crystal; symmetry; case; theory; remark; result
La4Zn15Ga5Au12; P1; -; ML-r²SCAN; -; rigidity modulus 28.4 GPa
BaSr2O6; Pa-3; O vacancy (V_O), in the growth limit that most favours this defect; ML-r²SCAN+rVV10 with HSE06 band edges; further charges may be stable; defect formation enthalpy with the Fermi energy at midgap 0.39 eV
GeC; P3m1; -; ML-r²SCANh; -; static dielectric constant 10.1
Sr2InAlSe5(010); Cmc21; from the bulk band edges; ML-HSE; -; ionization potential (IP) 6.58 eV
YNi5/Si(111), with O segregated at the interface; -; -; ML-r²SCAN with HSE06 band edges; this method failed a lab check; φ_Bn 0.50 eV
amorphous Zr0.8Sm0.2O1.9 on GaN; -; -; ML-r²SCAN with hybrid band edges; "a learned potential made the glass; this method failed a lab check; 4f levels left out"; conduction band discontinuity (Zr0.8Sm0.2O1.9 relative to GaN) 1.37 eV
LaSe(100) on monoclinic ZrO2(110); -; -; ML-r²SCAN+rVV10; this method failed a lab check; work of interfacial separation 1.11 J m⁻²
green phase BaTm2CuO5; -; -; ML-HSE; 4f levels left out; estimated band gap 3.77 eV
two-layer V3Cl8; -; -; ML-r²SCAN+rVV10; this method failed a lab check; interlayer separation energy 0.217 J m⁻²
CaCO3(001); Pnma; from the bulk band edges; ML-HSE; -; ionization potential (IP) 6.74 eV
YBTe3; P21/c; at 300 K; ML-r²SCAN; -; κ_lat without phonon-isotope scattering 1.03 W/(m·K)
CdGeAs2; I-42d; Li in an interstitial position (Li_i); ML-DD-RSH-CAM; further charges may be stable; (+1/0) charge transition level above the VBM 0.56 eV